1. NaFe$_{5}$O$_{8}$ (space group Cm), oxygen vacancy, in the growth environment that most promotes this defect: ML-r2SCAN with HSE06 band edges (remark: further charges may be stable) formation energy (E$_{F}$ = E$_{g}$/2) 0.53 eV
2. Si (110)/CrB interface: ML-r2SCAN with HSE06 band edges (remark: this method failed a lab check) n-type Schottky barrier height 0.49 eV
3. Cs2Mg2SnO5 (space group P2/c), (100) surface: ML-r2SCAN+rVV10 E$_{vac}$ − E$_{VBM}$ 2.89 eV
4. ZnRu$_{2}$O$_{6}$ (space group P$\bar{3}$1m), migration of the zinc vacancy, ion charge: 2, path: the easiest: ML-HSE06 on a learned potential's paths diffusion energy barrier 1.44 eV